# Neural-network predictions

crystal	symmetry	method	result
Ba₅Zr₃Al₂As₄O₂₄	No. 43	ML-HSE06	high-frequency dielectric constant 3.28
AuMg₂	No. 225	ML-r2SCAN+rVV10	E_form -0.50 eV/atom
(Br₃)(AsF₆)	No. 147	ML-r2SCAN+rVV10	compression modulus 15.8 GPa
N5NiPd4	P4/mmm	ML-r2SCAN	ωp 4.18 eV